# Estimates from a network trained on simulations for possibly hypothetical materials (not calculations)

Al0.25Ga0.75P/Si0.4375Ge0.5625 heterojunction grown on In0.019Ga0.981As(110) by ML-HSE06 + SOC (remark: this method failed a lab check) -> barrier height for electrons going from Al0.25Ga0.75P to Si0.4375Ge0.5625 -0.2 eV